Ba₃CoRuO₆ (C2/c, #15) (temp. 300 K) was studied in ML-r2SCAN+U, where its lattice thermal diffusivity equals 1.23 mm²/s.